ML-r²SCAN with HSE06 band edges gives a F-on-O substitution (F(O)) in WLu2O6 (P2_12_12_1) (Δμ at the growth limit of lowest defect ΔHf) (remark: further charges may be stable) a defect formation energy at the valence band maximum (q = -1) of 6.15 eV. ML-r²SCAN with HSE06 band edges gives Br vacancy in Ca(OH)Br (Pnma) (in the growth that favours it most) (remark: further charges may be stable) a defect formation energy at the valence band maximum (q = -1) of 7.75 eV. ML-r²SCAN+rVV10 with HSE06 band edges gives the As vacancy (V(As)) in BiAsS2 (Pnma) (Δμ at the growth limit of lowest defect ΔHf) (remark: further charges may be stable) a defect formation energy at the valence band maximum (q = -1) of 1.78 eV. ML-r²SCAN+rVV10 with HSE06 band edges gives H at an interstitial site (H(i)) in SrPTe3 (P2_1/c) (Δμ at the growth limit of lowest defect ΔHf) (remark: further charges may be stable) a defect formation energy at the valence band maximum (q = -1) of 2.77 eV. ML-r²SCAN+rVV10 with HSE06 band edges predicts that the Te vacancy (V(Te)) in Al2Cs2TeSe3 (C2) (Δμ at the growth limit of lowest defect ΔHf) (remark: further charges may be stable) has a defect formation energy at the valence band maximum (q = -1) of 4.58 eV. ML-r²SCAN+rVV10 with HSE06 band edges gives an As-on-S substitution (As(S)) in MoWS4 (Amm2) (Δμ at the growth limit of lowest defect ΔHf) (remark: further charges may be stable) a defect formation energy at the valence band maximum (q = -1) of 1.27 eV. ML-r²SCAN+rVV10 with HSE06 band edges predicts that a F-on-S substitution (F(S)) in HgAg2GeTe2S2 (C2) (Δμ at the growth limit of lowest defect ΔHf) (remark: further charges may be stable) has a defect formation energy at the valence band maximum (q = -1) of 1.88 eV. ML-r²SCAN with HSE06 band edges gives the Mg vacancy (V(Mg)) in Mg2YNF4 (Fd-3m) (Δμ at the growth limit of lowest defect ΔHf) (remark: further charges may be stable) a defect formation energy at the valence band maximum (q = -1) of 5.85 eV. ML-r²SCAN with HSE06 band edges predicts that H at an interstitial site (H(i)) in CaTe2O5 (P2_1/c) (Δμ at the growth limit of lowest defect ΔHf) (remark: further charges may be stable) has a defect formation energy at the valence band maximum (q = -1) of 4.54 eV. ML-r²SCAN with HSE06 band edges gives a F-on-O substitution (F(O)) in TaLi7O6 (R3) (Δμ at the growth limit of lowest defect ΔHf) (remark: further charges may be stable) a defect formation energy at the valence band maximum (q = -1) of 7.76 eV. ML-r²SCAN with HSE06 band edges gives S vacancy in Rb3Mg2US6 (C2/m) (in the growth that favours it most) (remark: further charges may be stable) a defect formation energy at the valence band maximum (q = -1) of 4.86 eV. ML-r²SCAN with HSE06 band edges gives a Hg self-interstitial (Hg(i)) in PbHg2O4 (P-1) (Δμ at the growth limit of lowest defect ΔHf) (remark: further charges may be stable) a defect formation energy at the valence band maximum (q = -1) of 3.90 eV. ML-r²SCAN with HSE06 band edges predicts that an As-on-S substitution (As(S)) in FeSbS (P2_1/c) (Δμ at the growth limit of lowest defect ΔHf) (remark: further charges may be stable) has a defect formation energy at the valence band maximum (q = -1) of 0.99 eV. ML-r²SCAN+rVV10 with HSE06 band edges gives a Ge-on-As substitution (Ge(As)) in barium hexafluoroarsenate (Ba(AsF6)2) (P1) (Δμ at the growth limit of lowest defect ΔHf) (remark: further charges may be stable) a defect formation energy at the valence band maximum (q = -1) of 4.55 eV. ML-r²SCAN+rVV10 with HSE06 band edges gives a Mg-on-Ga substitution (Mg(Ga)) in GaLa2BiS6 (P2_1/m) (Δμ at the growth limit of lowest defect ΔHf) (remark: further charges may be stable) a defect formation energy at the valence band maximum (q = -1) of 1.69 eV. ML-r²SCAN+rVV10 with HSE06 band edges gives the Bi vacancy (V(Bi)) in Bi4Ca5Ba (P-3m1) (Δμ at the growth limit of lowest defect ΔHf) (remark: further charges may be stable) a defect formation energy at the valence band maximum (q = -1) of 2.88 eV. ML-r²SCAN with HSE06 band edges predicts that a Pb-on-Bi substitution (Pb(Bi)) in BiSrO2Br (Cmcm) (Δμ at the growth limit of lowest defect ΔHf) (remark: further charges may be stable) has a defect formation energy at the valence band maximum (q = -1) of 1.90 eV. ML-r²SCAN+rVV10 with HSE06 band edges predicts that a Sn-on-Bi substitution (Sn(Bi)) in ScBiTe3 (R3m) (Δμ at the growth limit of lowest defect ΔHf) (remark: further charges may be stable) has a defect formation energy at the valence band maximum (q = -1) of 0.17 eV. ML-r²SCAN+rVV10 with HSE06 band edges gives a Si-on-Al substitution (Si(Al)) in AlInTe3 (Cc) (Δμ at the growth limit of lowest defect ΔHf) (remark: further charges may be stable) a defect formation energy at the valence band maximum (q = -1) of 2.44 eV. ML-r²SCAN with HSE06 band edges gives a B-on-Ga substitution (B(Ga)) in zinc gallium selenide (ZnGa2Se4) (I-4) (Δμ at the growth limit of lowest defect ΔHf) (remark: further charges may be stable) a defect formation energy at the valence band maximum (q = -1) of 3.61 eV. ML-r²SCAN with HSE06 band edges gives Bi on the B site (Bi(B)) in Lu3BiB4O12 (R3) (Δμ at the growth limit of lowest defect ΔHf) (remark: further charges may be stable) a defect formation energy at the valence band maximum (q = -1) of 5.92 eV. ML-r²SCAN+rVV10 with HSE06 band edges gives H at an interstitial site (H(i)) in strontium sulfide (SrS) (Fm-3m) (Δμ at the growth limit of lowest defect ΔHf) (remark: further charges may be stable) a defect formation energy at the valence band maximum (q = -1) of 4.33 eV. ML-r²SCAN with HSE06 band edges predicts that a Pm-on-Li substitution (Pm(Li)) in lithium cyanamide (Li2CN2) (I4/mmm) (Δμ at the growth limit of lowest defect ΔHf) (remark: further charges may be stable) has a defect formation energy at the valence band maximum (q = -1) of 9.15 eV. ML-r²SCAN with HSE06 band edges gives Sr vacancy in SrTi4O9 (Pmmn) (in the growth that favours it most) (remark: further charges may be stable) a defect formation energy at the valence band maximum (q = -1) of 4.43 eV. ML-r²SCAN with HSE06 band edges gives H at an interstitial site (H(i)) in In2AuCuS4 (Fmm2) (Δμ at the growth limit of lowest defect ΔHf) (remark: further charges may be stable) a defect formation energy at the valence band maximum (q = -1) of 3.35 eV. ML-r²SCAN+rVV10 with HSE06 band edges predicts that Cu on Si's site in Cu4SiP8 (I41/a) (in the growth that favours it most) (remark: further charges may be stable) has a defect formation energy at the valence band maximum (q = -1) of 2.38 eV. ML-r²SCAN with HSE06 band edges predicts that Rb on Ba's site in Ba(VF6)F (P-1) (in the growth that favours it most) (remark: further charges may be stable) has a defect formation energy at the valence band maximum (q = -1) of 3.43 eV. ML-r²SCAN with HSE06 band edges predicts that an As-on-Si substitution (As(Si)) in ZnCdSi2P4 (I-4) (Δμ at the growth limit of lowest defect ΔHf) (remark: further charges may be stable) has a defect formation energy at the valence band maximum (q = -1) of 3.49 eV. ML-r²SCAN with HSE06 band edges predicts that a Ga-on-Si substitution (Ga(Si)) in SnPt2Ti2Si (Pm) (Δμ at the growth limit of lowest defect ΔHf) (remark: further charges may be stable) has a defect formation energy at the valence band maximum (q = -1) of 0.37 eV. ML-r²SCAN with HSE06 band edges gives Si on N's site in C2N2S (Immm) (in the growth that favours it most) (remark: further charges may be stable) a defect formation energy at the valence band maximum (q = -1) of 7.28 eV. ML-r²SCAN with HSE06 band edges predicts that the Hg vacancy (V(Hg)) in BiHg2AgS4 (I-42m) (Δμ at the growth limit of lowest defect ΔHf) (remark: further charges may be stable) has a defect formation energy at the valence band maximum (q = -1) of 1.80 eV. ML-r²SCAN+rVV10 with HSE06 band edges predicts that a N-on-S substitution (N(S)) in SnSeS (P3m1) (Δμ at the growth limit of lowest defect ΔHf) (remark: further charges may be stable) has a defect formation energy at the valence band maximum (q = -1) of 4.13 eV.